Approximate values: calculated results with some random noise added.

In the case of a nearest-neighbor Cd_Ga–Mg_Ga pair in gallium mononitride, the binding energy of the complex for neutral pair from neutral constituents (energy released on pairing) from approximate HSE06 is 0.18 eV.
For a system consisting of Si replacing Al, Ga or In at the interface of In0.5Al0.5As grown on (001) In0.5Ga0.5As (0.72×10¹⁴/cm²), the approximate r2SCAN segregation energy from bulk In0.5Ga0.5As is 0.10 eV.
For the interface of GaN with In0.125Al0.6875Ga0.1875N (substrate: GaN(10−10)), the conduction band offset Ec(In0.125Al0.6875Ga0.1875N) − Ec(GaN) at the approximate HSE06 + SOC level of theory is about 0.41 eV.
Property: EF − Ev at the interface; system: the PtSn4–CdZnTe2(001) interface (remark: this method failed its lab check); approximate r2SCAN with HSE06 band edges value: about 1.24 eV.
For the three-dimensional migration energy of migration of the nitrogen interstitial in 3C-carborundum (charge state +1, unpaired electrons: 2) (remark: If the spin changes on the way, to 0 unpaired electrons, the barrier in r2SCAN could be as low as 1.42 eV; If the spin changes on the way, to 0 unpaired electrons, the barrier in HSE06 could be as low as 1.19 eV), approximate HSE06 yields about 2.78 eV.
Q: What is the approximate HSE06 metastable (2+/3+) level relative to the valence band maximum for a nearest-neighbor C_O–Ti_Hf pair in ferroelectric orthorhombic hafnium(IV) oxide? A: about 2.11 eV.
What does approximate r2SCAN give for the (-/0) level relative to the valence band maximum of a nearest-neighbor O_N–v_Al pair in aluminium nitride? 1.33 eV.
The predicted binding energy of the complex for neutral pair from neutral constituents (energy released on pairing) for a nearest-neighbor Te_As–v_Ga pair in gallium monoarsenide (remark: v_Ga can rearrange into a lower defect), using approximate HSE06, is 1.98 eV.
The approximate HSE06 result for the binding energy of the complex for neutral pair from neutral constituents (energy released on pairing) of a nearest-neighbor Sn_Ge–v_Si pair in zinc-blende Si0.5Ge0.5 (alloy in an ordered configuration) (remark: Sn_Ge(0) can rearrange into a lower defect) is 1.00 eV.
If you need the (2-/0) level relative to the valence band maximum for a nearest-neighbor F_O–H_i pair in hafnium(IV) silicate (I4_1/amd, tetragonal) (remark: the host may rearrange around F_O–H_i(-2)), approximate r2SCAN gives about 5.54 eV.
Approximate r2SCAN+rVV10 with HSE06 band edges conduction band offset Ec(PtSTe) − Ec(Mo0.75W0.25S2) for a vertical PtSTe/Mo0.75W0.25S2 heterostructure of monolayers: about 0.38 eV.
Next is Te in place of As at the interface of AlAs on GaAs(001) (1.56×10¹⁴ per cm²), where approximate HSE06 puts the segregation energy from bulk AlAs at 0.03 eV.
Method: approximate r2SCAN; property: three-dimensional migration energy; structure: migration of the phosphorus interstitial in ordered zinc-blende Si0.5Ge0.5 (charge state +1); value: 0.55 eV.
When F on S's site next to W on Mo's site in 2H-MoS2 (P63/mmc) is treated with approximate HSE06, the binding energy of the complex for neutral pair from neutral constituents (energy released on pairing) is -0.44 eV.
In the case of Ga for Ge in the film (site 6, with 7 Ti and 2 Si as neighbours) at a contact of amorphous Ti0.62(Si,Ge)0.38 on Si0.5Ge0.5, sample 4, the electron Schottky barrier shift ΔφBn from approximate HSE06 (VASP, unrelaxed, k points: 2) is about -0.17 eV.
